Estimates, from a fitted model

Reminder to self: ML-estimated Debye temperature of Ce0.75Nd4.25Co21B4 = 277 K. Reminder to self: ML-estimated fundamental band gap of Cu2.05Mn0.98Sn0.99Se3.96S0.04 = 1.37 eV. Reminder to self: ML-estimated room-temperature thermal conductivity of La2CoRu0.9Mo0.1O6 = 0.8 W/(m K). Reminder to self: ML-estimated lattice thermal conductivity of Zr4TaCoSi3 = 6.3 W/(m K). Reminder to self: ML-estimated rigidity modulus of Ba0.92Pt4Sb5.34Ge6.66 = 43 GPa. Reminder to self: ML-estimated fundamental band gap of Na2In3AgTe6 (space group C2/c) = 1.32 eV. Reminder to self: ML-estimated volume per atom of Ta0.31Mo0.69B2 = 8.91 Å³ per atom. Reminder to self: ML-estimated room-temperature thermal conductivity of KBiTe2 = 0.25 W/(m K).